# Learned estimates of DFT results for known or invented materials

## Fm-3m BaO (100)/R-3c Al2O3 (0001), coincidence cell 2
ML-r2SCAN+rVV10 results
remark: this method failed a lab check
separation work: 2.22 J/m²

## Zn8Ni3Y3 [Immm, no. 71]
ML-DFT (r2SCAN) results
bulk modulus: 95 GPa